{"formula": "monolayer InSe on V(110)", "xc": "ML-r2SCAN+rVV10 with HSE06 band edges", "remark": "this method failed a lab check", "electron barrier [eV]": 0.95}
{"formula": "K3NbMo6PdO19", "sg": "Imm2", "xc": "ML-r2SCAN", "bulk modulus [GPa]": 163}
{"formula": "LiSr4MnTaTeO12", "sg": "P-3m1", "xc": "ML-r2SCAN+U", "formation energy [eV/atom]": -2.73}
{"formula": "monolayer PtS2 on As(0001)", "xc": "ML-r2SCAN+rVV10", "unrelaxed work of separation [J/m²]": 0.28}
{"formula": "LiScAu6", "sg": "Fm-3m", "case": "(210) surface", "xc": "ML-r2SCAN", "work function [eV]": 4.37}
{"formula": "aluminum arsenide (110) deposited on zinc telluride (110)", "xc": "ML-r2SCAN+rVV10", "remark": "this method failed a lab check", "work of separation [J/m²]": 0.88}
{"formula": "ScTiGa2", "sg": "Cmcm", "xc": "ML-r2SCAN", "plasma frequency [eV]": 2.80}
{"formula": "cadmium(0001)/single-layer hafnium diselenide", "xc": "ML-r2SCAN+rVV10 with HSE06 band edges", "remark": "this method failed a lab check", "electron barrier [eV]": 0.18}
{"formula": "Al5C3N(0001)/strontium telluride (100) junction", "xc": "ML-r2SCAN+rVV10 with HSE06 band edges", "valence offset (film less substrate) [eV]": -0.21}
{"formula": "(TiO2)0.53(HfO2)0.47 glass", "xc": "ML-r2SCAN with HSE06's shift", "remark": "a learned potential made the glass; this method failed a lab check", "predicted Tauc gap [eV]": 4.16}
{"formula": "Bi4B2W9C6(103) surface", "sg": "Pmmn", "xc": "ML-RPBE", "adsorption energy of CO by RPBE [eV]": -1.31}
{"formula": "(Al2O3)0.449(HfO2)0.425(Y2O3)0.126 glass", "xc": "ML-r2SCAN+rVV10", "remark": "a learned potential made the glass", "density [g/cm³]": 5.56}
{"formula": "Cd2AsPPb2S2", "sg": "Pm", "xc": "ML-r2SCAN", "electronic permittivity by r2SCAN": 11.0}
{"formula": "BaSrZrNbO6(110) surface", "sg": "F-43m", "xc": "ML-r2SCAN", "work function [eV]": 2.76}
{"formula": "Ca2Fe2O7", "sg": "P21", "xc": "ML-r2SCAN", "remark": "without LO-TO splitting", "highest zone-center phonon frequency [cm-1]": 752}
{"formula": "amorphous B0.9Sc0.1O1.29N0.14 on 4H-SiC", "xc": "ML-r2SCAN with hybrid band edges", "remark": "a learned potential made the glass; this method failed a lab check", "electron barrier [eV]": 3.14}
{"formula": "amorphous SiO2–HfO2 dielectric stack incorporating a layer of Tc–Sc–O with cation fractions of 50% Tc and 50% Sc", "xc": "ML-r2SCAN", "remark": "a learned potential made the glass; this method failed a lab check; the HfO2 is largely crystalline", "threshold shift [V]": -0.208}
{"formula": "Na2Ba4OF8", "sg": "P4/mmm", "xc": "ML-r2SCAN", "predicted band gap [eV]": 2.90}
{"formula": "RhCuGa2", "sg": "Fm-3m", "xc": "ML-r2SCAN", "shear modulus [GPa]": 27.1}
{"formula": "lanthanum(111) on rutile-structured titanium dioxide (101)", "xc": "ML-r2SCAN+rVV10 with HSE06 band edges", "electron barrier [eV]": 0.35}
{"formula": "Mn2CoAl", "sg": "Pmmm", "xc": "ML-r2SCAN", "shear modulus [GPa]": 83}
{"formula": "Ag4Se5S", "sg": "Pmmn", "case": "neutral v_Ag, under silver-rich conditions", "xc": "ML-r2SCAN", "formation energy [eV]": 0.45}
{"formula": "amorphous Al58Se37Y5 oxynitride with 32% N", "xc": "ML-r2SCAN", "remark": "a learned potential made the glass", "predicted gap with tail states [eV]": 2.66}
{"formula": "amorphous silicon aluminum boron sodium oxide (Si0.43Al0.29B0.21Na0.07O1.645)", "xc": "ML-r2SCAN+rVV10", "remark": "a learned potential made the glass", "density [g/cm³]": 2.30}